crystal & space group & functional & states at Fermi level [per eV per atom] \\
\hline
LaNi4As & F-43m & ML-r2SCAN & 0.74 \\
La4PtNa2Si3HCl & R3m & ML-r2SCAN & 0.265 \\
Ca2H6As5 & C2/m & ML-r2SCAN & 0.098 \\
HfBa2C2 & Cmcm & ML-r2SCAN & 0.387 \\
Au7GaBi2 & P-4m2 & ML-r2SCAN & 0.339 \\
GeTa2V2N3 & P63/mmc & ML-PBEsol & 0.580 \\
TaNb2Bi & P42/mmc & ML-r2SCAN+rVV10 & 0.333 \\
NiRh3Si8 & Pm-3m & ML-r2SCAN & 0.258 \\